Estimated by a model fitted to DFT

compound; method; remark; ideal work of separation [J/m²]
trivanadium silicide (111)/tantalum monoboride (010) junction; ML-predicted r2SCAN+rVV10; -; 5.8
cobalt monogermanide (110)/zirconium carbide (100) junction; ML-predicted r2SCAN+rVV10; -; 2.6
tantalum monoboride (111)/actinium(111) junction; ML-predicted r2SCAN+rVV10; -; 2.7
titanium digermanide (111)/Ir2Si(001) junction; ML-predicted r2SCAN+rVV10; -; 3.4
tantalum monoboride (010)/SrBi2O4(100) junction; ML-predicted r2SCAN+rVV10; this method failed a lab check: work of separation; 2.1
P42/nmc ZrO2(100) on Fm-3m RbH(110); ML-predicted r2SCAN+rVV10; -; 0.9
cobalt disilicide (111)/yttrium diboride (10-11) junction; ML-predicted r2SCAN+rVV10; -; 2.6
bcc tungsten(100)/cobalt(II,III) oxide (110) junction; ML-predicted r2SCAN+rVV10; this method failed a lab check: work of separation; 4.7
CuZn(110) on NbB(010) (CrB structure); ML-predicted r2SCAN+rVV10; this method has passed no lab check, and failed one on pairs that react; 3.4
cubic cadmium sulfide (110)/zinc rhodium oxide (110) junction; ML-predicted r2SCAN+rVV10; -; 1.9
NdPt2(111)/NbIr3(100) junction; ML-predicted r2SCAN+rVV10; -; 4.5
rhenium(10-11)/copper germanium telluride (010) junction; ML-predicted r2SCAN+rVV10; -; 2.5
I4/mcm Mo5Si3(100) on Fm-3m CdO(100); ML-predicted r2SCAN+rVV10; this method failed a lab check: work of separation; 2.1
LiPb(11-20)/neodymium orthoborate (101) junction; ML-predicted r2SCAN+rVV10; this method failed a lab check: work of separation; 0.9
Ta6S(10-1)/Ti2GaC(0001) junction; ML-predicted r2SCAN+rVV10; -; 4
Pt2Si3(10-10)/LaCd(100) junction; ML-predicted r2SCAN+rVV10; -; 3.1